Estimated by a model fitted to DFT

We ran ML-r2SCAN+rVV10 on LaCuO2(01-12) covered by potassium aurate (010) and found that its work of interfacial separation is 0.54 J/m^2.

When I4/mmm TaNi2(001) on I4/mcm Mo2B(001) is calculated with ML-r2SCAN+rVV10, the work of interfacial separation is 4.87 J/m^2.

When Nb5Ge3(110) covered by Ti6O(0001) is calculated with ML-r2SCAN+rVV10, the work of interfacial separation is 4.43 J/m^2.

When ditantalum silicide (211) covered by Pt3Ge2(100) is calculated with ML-r2SCAN+rVV10, the work of interfacial separation is 4.07 J/m^2.

We ran ML-r2SCAN+rVV10 on NbIr3(100) covered by cubic tantalum nitride (100) and found that its work of interfacial separation is 4.45 J/m^2.

When rubidium selenide (111) covered by YPt2(111) is calculated with ML-r2SCAN+rVV10 (remark: this method failed a lab check: work of separation), the work of interfacial separation is 1.19 J/m^2.

When Pnma TiSi(001) on P6/mmm ZrB2(0001) is calculated with ML-r2SCAN+rVV10, the work of interfacial separation is 3.74 J/m^2.

We ran ML-r2SCAN+rVV10 on Ca3VN3(010) covered by cubic carbon(111) and found that its work of interfacial separation is 0.7 J/m^2.